Surrogate-model predictions

Formula, Symmetry, Case, Functional, Result
alpha-quartz SiO2, P3221, Be on Si's site next to C on Si's site, surrogate HSE06, "pair binding energy ((Be_Si–C_Si) (q = +1) from Be_Si (q = 0) + C_Si (q = +1), positive = bound) 1.35 eV"
m-HfO₂, -, titanium-copper pair (Ti_Hf–Cuᵢ), ML-HSE06, "pair binding energy ((Ti_Hf–Cuᵢ) (q = -1) from Ti_Hf (q = -1) + Cuᵢ (q = 0), positive = bound) 0.85 eV"